Estimates for ideal, clean interfaces

Cr(110)/Al-terminated LiAlO₂(101) (γ-LiAlO2 structure) interface by ML-r2SCAN+rVV10 (remark: this method failed a lab check: a work of adhesion's change between two substrates) -> work of interfacial separation per unit area 1.9 J/m2
CdSnAs₂(110) covered by Pd₂Si(11-21) by ML-r2SCAN+rVV10 (remark: this method failed a lab check: work of separation) -> interface separation energy 1.4 J/m2
V₅Si₃(101) covered by Ti₃B₄(001) by ML-r2SCAN+rVV10 -> interface separation energy 4.3 J/m2
TiCoSb(110) covered by tetragonal GeO₂(110) by ML-r2SCAN+rVV10 -> interface separation energy 1.5 J/m2
Sb(0001)/SrMoO₄(112) (scheelite structure) interface by ML-r2SCAN+rVV10 (remark: this method failed a lab check: a work of adhesion's change between two substrates) -> work of interfacial separation per unit area 0.3 J/m2
F-43m ZnTe(110) on Pnma GdAlO3(100) by ML-r2SCAN+rVV10 -> interface separation energy 0.4 J/m2
SrZnO₂(100) covered by In₂Ge₂O₇(110) by ML-r2SCAN+rVV10 -> interface separation energy 1.2 J/m2
IrGe(101) covered by LaMg₃(111) by ML-r2SCAN+rVV10 -> interface separation energy 3 J/m2
Ag(100) covered by Sn(110) by ML-r2SCAN+rVV10 -> interface separation energy 1.7 J/m2
ZrTe₃(10-1) covered by RuB₂(110) by ML-r2SCAN+rVV10 -> interface separation energy 1.5 J/m2
Gd₃NbO₇(010) covered by Cu₃TaS₄(100) by ML-r2SCAN+rVV10 -> interface separation energy 0.9 J/m2
HgI₂(001) covered by TaN(10-10) (P-6m2) by ML-r2SCAN+rVV10 (remark: this method failed a lab check: work of separation) -> interface separation energy 0.3 J/m2